Values estimated by a neural network for known or invented materials (not first-principles results)

Calculations on Ba3ZnCo2Ag2 in R3m with ML-DFT (r2SCAN) yield an imaginary dielectric function ε_2 (interband only) at 1.25 eV of 21.3. With ML-DFT (r2SCAN), we obtain for Y6NiAl2 in P-62m an imaginary dielectric function ε_2 (interband only) at 1.25 eV of 22.3. With ML-DFT (r2SCAN), we obtain for BaAgIn2Sn in Imm2 an imaginary dielectric function ε_2 (interband only) at 1.25 eV of 21.8. With ML-DFT (r2SCAN), we obtain for Si5Ni7Sn7Ge7Pt12 in R3 an imaginary dielectric function ε_2 (interband only) at 1.25 eV of 29.0. Calculations on La2PtIr3Ge4 in P-4m2 with ML-DFT (r2SCAN) yield an imaginary dielectric function ε_2 (interband only) at 1.25 eV of 31.1. With ML-DFT (r2SCAN), we obtain for ScMnGa10Co2Ni3 in C2/c an imaginary dielectric function ε_2 (interband only) at 1.25 eV of 29.3. With ML-DFT (r2SCAN), we obtain for Mg2Ir2Co in P4/mbm an imaginary dielectric function ε_2 (interband only) at 1.25 eV of 22.0. Calculations on Ba3YIn8 in R3m with ML-DFT (r2SCAN) yield an imaginary dielectric function ε_2 (interband only) at 1.25 eV of 31.3. Calculations on Sc3Cu2In in P4/mmm with ML-DFT (r2SCAN) yield an imaginary dielectric function ε_2 (interband only) at 1.25 eV of 14.4. With ML-DFT (r2SCAN), we obtain for Zr3TaMn3V2B12 in P4mm an imaginary dielectric function ε_2 (interband only) at 1.25 eV of 32.9. With ML-DFT (r2SCAN), we obtain for Co4Ir5Sn in P4/mmm an imaginary dielectric function ε_2 (interband only) at 1.25 eV of 46.4. Calculations on MgTe3 in R-3m with ML-r2SCAN+rVV10 yield an imaginary dielectric function ε_2 (interband only) at 1.25 eV of 19.5. With ML-DFT (r2SCAN), we obtain for Ca2Ir3ZnGe4 in P-4m2 an imaginary dielectric function ε_2 (interband only) at 1.25 eV of 30.2. Calculations on Sc2TiNi in Cmcm with ML-DFT (r2SCAN) yield an imaginary dielectric function ε_2 (interband only) at 1.25 eV of 27.6. With ML-DFT (r2SCAN), we obtain for La6Ti4Mn4InW4 in Immm an imaginary dielectric function ε_2 (interband only) at 1.25 eV of 37.2. Calculations on La8Si5Bi in I-4 with ML-DFT (r2SCAN) yield an imaginary dielectric function ε_2 (interband only) at 1.25 eV of 21.5. With ML-DFT (r2SCAN), we obtain for Sc2Ta11Ti22Cr in Cmmm an imaginary dielectric function ε_2 (interband only) at 1.25 eV of 33.5. Calculations on Sc5PdCu4 in P4/mmm with ML-DFT (r2SCAN) yield an imaginary dielectric function ε_2 (interband only) at 1.25 eV of 8.6. With ML-DFT (r2SCAN), we obtain for Hf12PtAl3 in P4/mmm an imaginary dielectric function ε_2 (interband only) at 1.25 eV of 40.3. Calculations on Na2LiCN2 in P4/nmm with ML-r2SCAN+rVV10 yield an imaginary dielectric function ε_2 (interband only) at 1.25 eV of 1.26. Calculations on YCa2Cu4 in I4/mmm with ML-DFT (r2SCAN) yield an imaginary dielectric function ε_2 (interband only) at 1.25 eV of 23.1. With ML-DFT (r2SCAN), we obtain for LaAuSi in Pnma an imaginary dielectric function ε_2 (interband only) at 1.25 eV of 23.2. Calculations on Ba7Y14Mg18PdRh in I4/mmm with ML-DFT (r2SCAN) yield an imaginary dielectric function ε_2 (interband only) at 1.25 eV of 23.3. With ML-DFT (r2SCAN), we obtain for Pt5InGa in P4/mmm an imaginary dielectric function ε_2 (interband only) at 1.25 eV of 29.7. Calculations on La3MgZn2Bi6Au16 in I4mm with ML-DFT (r2SCAN) yield an imaginary dielectric function ε_2 (interband only) at 1.25 eV of 39.0. With ML-DFT (r2SCAN), we obtain for Sr2Ca6Nd2Cd4Hg7 in P6/mmm an imaginary dielectric function ε_2 (interband only) at 1.25 eV of 25.8. With ML-DFT (r2SCAN), we obtain for Y2Cu4SnGe3 in P-4m2 an imaginary dielectric function ε_2 (interband only) at 1.25 eV of 18.1. With ML-DFT (r2SCAN), we obtain for HfRhIr2 in P4/mmm an imaginary dielectric function ε_2 (interband only) at 1.25 eV of 40.7. With ML-DFT (r2SCAN), we obtain for BaRh2Ga3 in Cmcm an imaginary dielectric function ε_2 (interband only) at 1.25 eV of 27.5. Calculations on MgPtAuSn in P4mm with ML-DFT (r2SCAN) yield an imaginary dielectric function ε_2 (interband only) at 1.25 eV of 33.7. Calculations on Ni2CuSi2 in Cmcm with ML-DFT (r2SCAN) yield an imaginary dielectric function ε_2 (interband only) at 1.25 eV of 23.9. Calculations on AcSb in Fm-3m with ML-r2SCAN+rVV10 yield an imaginary dielectric function ε_2 (interband only) at 1.25 eV of 9.9.